Surrogate-model predictions

Calculations on R-3m PdCoO2(0001) on P41212 SiO2(100) with ML-r²SCAN+rVV10 (remark: this method failed a lab check: work of separation) yield a work of separation of 2.84 J/m².

Calculations on a Ce (001)/rutile-structured TiO2 (100) stack with ML-r²SCAN+rVV10 (remark: this method failed a lab check: a work of adhesion's change between two substrates) yield a work of separation of 2.08 J/m².

With ML-r²SCAN+rVV10, we obtain for P2O5 (100) on top of rhombohedral BaTiO3 (11-20) a work of separation of 0.8 J/m².

Calculations on ScNiBi (100) on top of CdSiAs2 (101) with ML-r²SCAN+rVV10 yield a work of separation of 1.18 J/m².

Calculations on Fm-3m Ni(100) on Cmcm CaAg(010) with ML-r²SCAN+rVV10 yield a work of separation of 2.64 J/m².

With ML-r²SCAN+rVV10, we obtain for DyH2 (110) on top of TiH2 (101) a work of separation of 1.53 J/m².

Calculations on LuPd (100) on top of K2Te (110) with ML-r²SCAN+rVV10 (remark: this method failed a lab check: work of separation) yield a work of separation of 0.79 J/m².

Calculations on Fm-3m Rh(111) on Imm2 SrSi6N8(010) with ML-r²SCAN+rVV10 (remark: this method failed a lab check: work of separation) yield a work of separation of 3.03 J/m².